Machine-learning estimates, not calculations

Within ML-predicted r2SCAN+rVV10, rhombohedral Ni3S2 (10-11)/cubic TiPtGe (100) (remark: this method failed a lab check: work of separation) is found to have a separation work of 2.28 J/m2.
Within ML-predicted r2SCAN+rVV10, C2/m Ni3Sn4(20-1) on P6/mmm Li3N(10-10) (remark: this method failed a lab check: work of separation) is found to have a separation work of 1.25 J/m2.
Pm-3m YB6(110) on Pa-3 RuSe2(100) was studied in ML-predicted r2SCAN+rVV10 (remark: this method failed a lab check: work of separation), where its separation work equals 1.83 J/m2.
Within ML-predicted r2SCAN+rVV10, orthorhombic Ru4Si3 (001)/cementite-type Cr3C (011) is found to have a separation work of 4.95 J/m2.
cubic TmAu (110)/hexagonal Pt2B (10-10) was studied in ML-predicted r2SCAN+rVV10, where its separation work equals 3.45 J/m2.
orthorhombic PdGe (111)/α-Ta (100) was studied in ML-predicted r2SCAN+rVV10, where its separation work equals 4.03 J/m2.
Within ML-predicted r2SCAN+rVV10, orthorhombic Zr2Se (110)/monoclinic TaSe3 (10-2) is found to have a separation work of 2.74 J/m2.
orthorhombic ZrSi (001)/ferroelectric orthorhombic HfO2 (110) was studied in ML-predicted r2SCAN+rVV10 (remark: this method failed a lab check: work of separation), where its separation work equals 2.19 J/m2.
body-centered tetragonal In (101)/rhombohedral Th3N4 (01-15) was studied in ML-predicted r2SCAN+rVV10 (remark: this method failed a lab check: work of separation), where its separation work equals 0.85 J/m2.
Within ML-predicted r2SCAN+rVV10, Cmce CoGe2(201) on Fm-3m Rh(110) is found to have a separation work of 4.05 J/m2.
Within ML-predicted r2SCAN+rVV10, orthorhombic BaPd (010)/cubic YbHg (100) is found to have a separation work of 1.4 J/m2.
Within ML-predicted r2SCAN+rVV10, P63/mmc Hf(0001) on Pm-3m SrHg(100) is found to have a separation work of 2.44 J/m2.
L12 VIr3 (110)/TiO2 (110) (P4_2/mnm) was studied in ML-predicted r2SCAN+rVV10 (remark: this method failed a lab check: work of separation), where its separation work equals 1.66 J/m2.
Within ML-predicted r2SCAN+rVV10, Cu3Au(111) on TiSi-ended Ti5Si3(10−11) (Mn5Si3 structure) (remark: this method has passed no lab check, and failed one on pairs that react) is found to have an ideal work of separation (W_sep) of 3.15 J/m2.
Within ML-predicted r2SCAN+rVV10, trigonal HfTe2 (0001)/cubic Ir (111) is found to have a separation work of 1.27 J/m2.
Within ML-predicted r2SCAN+rVV10, hexagonal Mg (0001)/tetragonal Ta4N5 (100) is found to have a separation work of 1.96 J/m2.
B2 TbMg (100)/hexagonal Sc5Ge3 (10-11) was studied in ML-predicted r2SCAN+rVV10, where its separation work equals 2.25 J/m2.
Within ML-predicted r2SCAN+rVV10, tetragonal Pt3Ge (101)/cubic LuPd (100) is found to have a separation work of 4.41 J/m2.
Within ML-predicted r2SCAN+rVV10, hexagonal Ru (10-10)/monoclinic TiO (201) is found to have a separation work of 4.13 J/m2.
Within ML-predicted r2SCAN+rVV10, Fm-3m Al(110) on I41/amd Sn(101) is found to have a separation work of 1.28 J/m2.
orthorhombic FeAl3Si2 (001)/face-centered cubic Ag (100) was studied in ML-predicted r2SCAN+rVV10, where its separation work equals 2.28 J/m2.
Within ML-predicted r2SCAN+rVV10, trigonal Co2AlSi2 (11-20)/tetragonal NbTe4 (110) is found to have a separation work of 1.17 J/m2.
Within ML-predicted r2SCAN+rVV10, tetragonal MoSi2 (110)/cubic SrTiO3 (100) (remark: this method failed a lab check: work of separation) is found to have a separation work of 1.36 J/m2.
tetragonal Hf5Te4 (100)/hexagonal V2AlC (0001) was studied in ML-predicted r2SCAN+rVV10, where its separation work equals 2.13 J/m2.